Estimated by a model fitted to DFT

surrogate HSE06 run on monoclinic ZrO2, F_O-Sn_Zr complex finished: charge-neutral pair binding energy = 1.07 eV
estimated HSE06 run on rutile (TiO2), Ag on Ti's site next to W on Ti's site finished: defect-pair binding energy for Ag_Ti(-3) + W_Ti(0) → Ag_Ti–W_Ti(-3) = 0.07 eV
ML-HSE06 run on 4H-SiC (P63mc), Cl_i-N_i complex finished: fixed-charge binding energy for Cl_i(-1) + N_i(-1) → Cl_i–N_i(-2) = 0.76 eV
ML-predicted HSE06 run on cubic BAs (F-43m), Hf_B-Sn_B complex finished: reaction energy gain for Hf_B(+1) + Sn_B(+1) → Hf_B–Sn_B(+2) = -0.49 eV
ML-estimated HSE06 run on zinc-blende InP, complex of the S_P substitutional defect and the Te_P substitutional defect at nearest-neighbour separation finished: binding energy (Fermi level at the valence band's top) = -0.29 eV
surrogate HSE06 run on diamond cubic Si, Ba_Si-Sb_Si pair finished: neutral-state association energy = 1.06 eV
surrogate HSE06 run on bulk hexagonal BN, nearest-neighbor pair of substitutional S on the N sublattice and Nb replacing a B atom finished: pair binding energy (Nb_B(0) + S_N(+1) → Nb_B–S_N(+1)) = 1.01 eV
estimated HSE06 run on hexagonal GaN, As on Ga's site next to interstitial H finished: binding energy (positive if they attract) (As_Ga(+2) + H_i(+1) → As_Ga–H_i(+3)) = -0.85 eV
surrogate HSE06 run on monoclinic HfO2 (P21/c), complex of a single Re atom replacing Hf and Ni occupying one Hf site at nearest-neighbour separation finished: binding energy (attraction positive) for Ni_Hf(-2) + Re_Hf(+2) → Ni_Hf–Re_Hf(0) = 1.14 eV
estimated HSE06 run on hexagonal La2O3, complex of substitutional Y on the La site and C at a site normally held by O at nearest-neighbour separation finished: energy lowering upon pairing, C_O(+4) + Y_La(0) → C_O–Y_La(+4) = 0.55 eV
surrogate HSE06 run on bulk 2H-MoS2, Li_Mo-C_i pair finished: binding energy of the pair in charge state +1 = 3.03 eV
estimated HSE06 run on diamond-cubic Ge (Fd-3m), Zn on the Ge site beside Co substituting for Ge finished: binding energy of the complex formed via Co_Ge(0) + Zn_Ge(-2) + 2 h⁺ → Co_Ge–Zn_Ge(0) = 0.57 eV
ML-HSE06 run on ZB GaAs, C at an interstitial site immediately neighbouring one Zr atom in place of a host Ga atom finished: binding energy associated with Zr_Ga(+1) + C_i(-1) + e⁻ → Zr_Ga–C_i(-1) = 0.89 eV
ML-HSE06 run on alpha-quartz SiO2, Y substituting for Si paired with interstitial Cu at nearest-neighbour distance finished: charge-conserving binding energy for Y_Si(0) + Cu_i(+2) → Y_Si–Cu_i(+2) = 1.32 eV
surrogate HSE06 run on cubic Y2O3 (Ia-3), 1NN complex of Na at a site normally held by Y with Ca at a site normally held by Y finished: neutral-state association energy = 0.88 eV
ML-predicted HSE06 run on monoclinic Ga2O3, N occupying one O site directly beside the Al-on-Ga substitution finished: fixed-charge binding energy (q = +5) = -0.53 eV
ML-predicted HSE06 run on zinc-blende GaP, nearest-neighbor pair of Si replacing a Ga atom and Be on the Ga site finished: binding energy associated with Be_Ga(-1) + Si_Ga(+1) → Be_Ga–Si_Ga(0) = 0.34 eV
ML-HSE06 run on wurtzite AlN, P at a site normally held by N directly beside Mg on the Al sublattice finished: binding energy associated with Mg_Al(-1) + P_N(+1) → Mg_Al–P_N(0) = 0.88 eV
surrogate HSE06 run on fluorite CaF2, nearest-neighbor pair of a N interstitial and a Nb_Ca substitution finished: binding energy (positive if they attract) (Fermi level at the conduction band's bottom) = 0.25 eV
estimated HSE06 run on Cu2O (Pn-3m), single Si atom replacing Cu paired with Cl at a site normally held by O at nearest-neighbour distance finished: binding energy (positive if they attract) (Cl_O(0) + Si_Cu(+1) → Cl_O–Si_Cu(+1)) = 0.08 eV
ML-predicted HSE06 run on InGaZnO4 (P2/m), As in place of one Zn atom next to F in place of one O atom, an ordered alloy finished: binding energy with pair and constituents neutral = -0.11 eV
ML-predicted HSE06 run on alpha-Al2O3, Ta on Al's site next to interstitial N finished: binding energy with the Fermi level at mid-gap = 2.26 eV
estimated HSE06 run on orthorhombic Si2N2O, nearest-neighbour pair of a single C atom replacing N and an extra K atom between lattice sites finished: pair binding energy for a Fermi level at the valence band's top = 0.02 eV
estimated HSE06 run on beta-Si3N4 (P63/m), tin at a silicon site beside calcium at a silicon site finished: energy gain upon Ca_Si(-2) + Sn_Si(0) → Ca_Si–Sn_Si(-2) = -0.06 eV
estimated HSE06 run on HfZrO4 (Pc), La substituting for Hf adjacent to the Be_Zr substitutional defect, an ordered alloy finished: E_B (neutral) = 1.76 eV
ML-predicted HSE06 run on HfSiO4 (I41/amd), complex of Mo substituting for Si and a vacancy on the Si sublattice at nearest-neighbour separation finished: neutral binding energy = 3.11 eV
estimated HSE06 run on ZrSiO4 (I41/amd), substitutional barium on the zirconium sublattice paired with manganese replacing a zirconium atom finished: E_B (neutral) = 0.82 eV
ML-estimated HSE06 run on wurtzite ZnO, substitutional Sn on the Zn site in the first coordination shell of an interstitial Fe atom finished: fixed-charge binding energy (q = 0) = 0.54 eV
ML-predicted HSE06 run on rutile SnO2, Br_O substitutional defect immediately neighbouring the Zn_Sn substitutional defect finished: neutral complex dissociation energy = 3.74 eV